Estimated by a model fitted to DFT

Task: estimate the ML-estimated HSE06 hybrid DFT result for the (Mn_i–Sn_Mo) defect complex in molybdenite (MoS2) [P63/mmc, No. 194] (remark: shallow levels aren't counted).
Answer: transition level below conduction band (+1/0) 1.42 eV

Task: estimate the ML-estimated HSE06 hybrid DFT result for the (O_i–Al_C) defect complex in cubic C [Fd-3m, No. 227] (remark: shallow levels aren't counted).
Answer: transition level below conduction band (-1/-3) 0.62 eV

Task: estimate the ML-estimated HSE06 hybrid DFT result for C on Al's site next to W on Al's site in θ-Al2O3 [C2/m] (remark: shallow levels aren't counted).
Answer: transition level below conduction band (+3/+2) 4.13 eV

Task: estimate the estimated HSE06 hybrid DFT result for Cl on O's site next to La on Hf's site in HfSiO4 [I41/amd] (remark: shallow levels aren't counted).
Answer: transition level below conduction band (0/-2) 0.89 eV

Q: What does ML-estimated HSE06 hybrid DFT give for the (Sr_Ge–Al_Ge) defect complex in alpha-quartz GeO2 (remark: shallow levels aren't counted)?
A: The transition level below conduction band (-1/-2) is 2.4 eV.

Task: estimate the surrogate HSE06 hybrid DFT result for Sn on Si's site next to interstitial H in 4H-SiC [P63mc] (remark: shallow levels aren't counted).
Answer: transition level below conduction band (+1/-1) 1.33 eV

Task: estimate the ML-HSE06 hybrid DFT result for the (O_i–La_Hf) defect complex in monoclinic HfO2 [P21/c, No. 14] (remark: shallow levels aren't counted).
Answer: transition level below conduction band (+2/+1) 5.24 eV

Q: What does ML-estimated HSE06 hybrid DFT give for the (Fe_i–Fe_i) defect complex in B4 ZnO (remark: shallow levels aren't counted)?
A: The transition level below conduction band (+4/+3) is 1.9 eV.